At the ML-DFT (r2SCAN) level, Th<sub>2</sub>CN in R-3m, rhombohedral shows an estimated band gap of 0.00 eV.